Rough figures, taken from calculations and perturbed at random

Task: estimate the approximate HSE06 result for the H_i-N_i complex in monoclinic HfO2 (P21/c) (remark: H_i–N_i can rearrange into a lower defect; N_i can rearrange into a lower defect).
Answer: association energy for H_i(+1) + N_i(+2) → H_i–N_i(+3) 0.15 eV

Q: What does approximate HSE06 give for Nb on W's site next to interstitial H in 2H-WS2?
A: The binding energy (positive if they attract) (Fermi level at the valence band's top) is 0.98 eV.

Task: estimate the approximate HSE06 result for a single C atom replacing O with the Mg-on-Ga substitution as its nearest neighbour in β-Ga2O3 (remark: C_O–Mg_Ga(+5) has rearranged away from the named sites; C_O–Mg_Ga(+5) may not be converged; the host may rearrange around C_O–Mg_Ga(+5); C_O(+5) may not be converged).
Answer: binding energy (attraction positive) for C_O(+5) + Mg_Ga(0) → C_O–Mg_Ga(+5) 3.63 eV

Q: What does approximate HSE06 give for an extra C atom between lattice sites immediately neighbouring a single As atom replacing C in diamond?
A: The binding energy for As_C(+1) + C_i(-1) → As_C–C_i(0) is 4.44 eV.

Q: What does approximate HSE06 give for a complex of lithium substituting for zinc and the zinc vacancy in InGaZnO4 (P2/m) (an ordered alloy)?
A: The binding energy (positive if they attract) (Li_Zn(-1) + v_Zn(-1) → Li_Zn–v_Zn(-2)) is 0 eV.

Task: estimate the approximate HSE06 result for substitutional germanium on the yttrium sublattice next to a silicon atom occupying an yttrium site in cubic Y2O3 (Ia-3).
Answer: neutral-state association energy 2.53 eV

Q: What does approximate HSE06 give for an Y_Al substitution next to a H interstitial in wurtzite AlN?
A: The equilibrium binding energy at the conduction band's bottom is 0.64 eV.

Q: What does approximate HSE06 give for the Ga_Sn-Ta_Sn complex in rutile SnO2?
A: The binding energy (positive if they attract) (Ga_Sn(0) + Ta_Sn(+1) → Ga_Sn–Ta_Sn(+1)) is 0 eV.

Q: What does approximate HSE06 give for F occupying one C site with the F interstitial as its nearest neighbour in 4H-SiC?
A: The neutral complex dissociation energy is 4.73 eV.

Q: What does approximate HSE06 give for the C_Si-Ga_Si complex in zinc-blende SiGe (F-43m) (an ordered alloy) (remark: C_Si–Ga_Si(-1) can rearrange into a lower defect; C_Si(0) can rearrange into a lower defect)?
A: The fixed-charge binding energy (q = -1) is 0.08 eV.

Task: estimate the approximate HSE06 result for a nearest-neighbor pair of an indium vacancy and tungsten at an indium site in bixbyite In2O3.
Answer: Fermi-level-dependent binding energy at mid-gap 1.17 eV

Q: What does approximate HSE06 give for the Ga_As-Ga_As pair in zinc-blende GaAs?
A: The energy released by the reaction Ga_As(0) + Ga_As(+1) → Ga_As–Ga_As(+1) is 0.96 eV.